Machine-learned estimates follow: all values approximate what the named method would give, and none is a calculation or measurement. Some random noise has been added.

This section concerns Au on Zn's site next to N on Se's site in zinc-blende ZnSe (F-43m), whose binding energy for neutral defects (positive = bound) in ML-predicted HSE06 hybrid DFT is 0.6 eV.
The short answer is that the ML-predicted HSE06 hybrid DFT binding energy (positive if they attract) (between neutral defects) for Hf on B's site next to Na on B's site in BN (F-43m) is 4.0 eV.
For reference, the ML-predicted HSE06 hybrid DFT binding energy (positive if they attract) (between neutral defects) for Hf on Si's site next to interstitial Zn in 4H-SiC (P63mc) is about 0.8 eV.
Entry for the (Sn(C) + Mg(C)) complex in C (#227): ML-predicted HSE06 hybrid DFT association energy (neutral defects, positive if bound) = 5.0 eV.
At the ML-predicted HSE06 hybrid DFT level, the pairing energy (neutral pair from neutral constituents, > 0 is attractive) for the P_S-F_S associate in 2H-tungsten disulfide is about 1.5 eV.
The ML-predicted HSE06 hybrid DFT data give the pair binding energy (energy of the isolated neutral defects minus that of the neutral pair) for 1L-MoTe$_2$ containing Cd substituting for Te and the H_Mo substitutional defect as nearest neighbours as about 2.2 eV.
The ML-predicted HSE06 hybrid DFT prediction for the pairing energy (positive = bound) for neutral pair from neutral constituents of hydrogen at an interstitial site paired with sulfur replacing oxygen in cuprite red copper oxide is 0.25 eV.
The ML-predicted HSE06 hybrid DFT binding energy Eb for neutral pair from neutral constituents (> 0 is attractive) for O-site S next to a Hf monovacancy in monoclinic hafnium oxide is 4.87 eV.
In ML-predicted HSE06 hybrid DFT, the association energy (neutral defects, energy released on pairing) associated with the S-Mo pair (S(O)–Moᵢ) in C-type Y₂O₃ is 0.5 eV.
